Surrogate-model predictions

According to ML-estimated HSE06, the Cu interstitial and substitutional N on the O site side by side in MgO in Fm-3m has a binding energy of the complex formed via N_O(-1) + Cu_i(-1) → N_O–Cu_i(-2) of 0.22 eV.
According to ML-r2SCAN, F substituting Si and migrating via a Si vacancy [-1] in SiC in P63mc (4H) has a long-range migration barrier of 6.15 eV.
At the surrogate HSE06 level, a complex of P on the Si site and an extra, interstitial H atom in silicon shows a binding energy at E_F = mid-gap of 0.5 eV.
According to surrogate HSE06, Al substituting for Si as a nearest neighbour of Ga substituting for Ge in zinc-blende SiGe in F-43m (an ordered alloy) has a binding energy (attraction positive) for Al_Si(-1) + Ga_Ge(-1) + 2 h⁺ → Al_Si–Ga_Ge(0) of -0.06 eV.